Estimates for ideal, clean interfaces

Co₂MnSn (100) deposited on HfB₂ (101̄1)
functional: estimated r²SCAN+rVV10
work of interfacial separation: 4.39 J m-2

NbIr₃ (110) deposited on ScGe₂ (010)
functional: estimated r²SCAN+rVV10
work of interfacial separation: 4.96 J m-2

Ni₅Ge₃ (100) deposited on CuInO₂ (011̄2)
functional: estimated r²SCAN+rVV10
remark: this method failed a lab check: work of separation
work of interfacial separation: 1.75 J m-2

ScGe (010) deposited on Ni₃C (101̄4)
functional: estimated r²SCAN+rVV10
work of interfacial separation: 3.63 J m-2

NbO (100) deposited on TiCoSb (110)
functional: estimated r²SCAN+rVV10
remark: this method failed a lab check: work of separation
work of interfacial separation: 3.13 J m-2

Na₂S (111) deposited on Ga₂Se₃ (010)
functional: estimated r²SCAN+rVV10
work of interfacial separation: 0.53 J m-2

Al (111) in contact with GeO₂ (110) (rutile structure)
functional: estimated r²SCAN+rVV10
remark: this method failed a lab check: a work of adhesion's change between two substrates
work of separation (WoS): 1.46 J m-2

Pm-3m ThRh3(110) on C2/c Li3TaO4(001)
functional: estimated r²SCAN+rVV10
remark: this method failed a lab check: work of separation
work of interfacial separation: 1.69 J m-2

HoTl (100) deposited on Na₂HgO₂ (001)
functional: estimated r²SCAN+rVV10
remark: this method failed a lab check: work of separation
work of interfacial separation: 2.59 J m-2

SrTl (100) deposited on MoN (101̄0)
functional: estimated r²SCAN+rVV10
work of interfacial separation: 2.04 J m-2

F-43m GaAs(111)B on P-3m1 SnSe2(0001)
functional: estimated r²SCAN+rVV10
work of interfacial separation: 0.44 J m-2

ScSi (001) deposited on Mo₃Al₂C (100)
functional: estimated r²SCAN+rVV10
work of interfacial separation: 3.07 J m-2

Nb₂C (100) deposited on RuO₂ (110)
functional: estimated r²SCAN+rVV10
work of interfacial separation: 4.11 J m-2

WC (101̄1) deposited on Ir (111)
functional: estimated r²SCAN+rVV10
work of interfacial separation: 5.13 J m-2

Na (110) deposited on VH₂ (111)
functional: estimated r²SCAN+rVV10
work of interfacial separation: 0.91 J m-2

P-6m2 NbN(10-10) on R-3m SrCN2(01-12)
functional: estimated r²SCAN+rVV10
remark: this method failed a lab check: work of separation
work of interfacial separation: 0.85 J m-2

Nb₃B₂ (100) deposited on Ni₃Sn₄ (001)
functional: estimated r²SCAN+rVV10
work of interfacial separation: 3.71 J m-2

Ta₂GaC (0001) deposited on Ta₂N (0001)
functional: estimated r²SCAN+rVV10
work of interfacial separation: 6.32 J m-2

CoSi₂ (110) deposited on CdP₂ (110)
functional: estimated r²SCAN+rVV10
remark: this method failed a lab check: work of separation
work of interfacial separation: 1.55 J m-2

Pt₂Si (100) deposited on BaWO₄ (001)
functional: estimated r²SCAN+rVV10
remark: this method failed a lab check: work of separation
work of interfacial separation: 0.56 J m-2

Zr (0001) in contact with Ta₂C (0001) (anti-CdI2 structure)
functional: estimated r²SCAN+rVV10
remark: this method has passed no lab check, and failed one on pairs that react
work of separation (WoS): 4.59 J m-2

Na (110) deposited on BaNb₄O₆ (001)
functional: estimated r²SCAN+rVV10
work of interfacial separation: 1.17 J m-2

BaTe₃ (100) deposited on BaSi₂O₅ (100)
functional: estimated r²SCAN+rVV10
work of interfacial separation: 0.43 J m-2

Nb₃Sn (100) deposited on Zr₃Si (100)
functional: estimated r²SCAN+rVV10
work of interfacial separation: 4.12 J m-2